formula; functional; remark; modulus of elasticity in tension [GPa]
amorphous B43C26N28Zn3 (ρ = 2.797 g/cm³); ML-r²SCAN+rVV10; a learned potential made the glass; 391